Compound, Space group, Method, Universal elastic anisotropy (A_U)
orthorhombic BaNiAl2, "Cmcm, no. 63", ML-DFT (r2SCAN), 0.87
tetragonal Y5Mn4Fe6Sn10, "I-4m2, no. 119", ML-DFT (r2SCAN), 0.133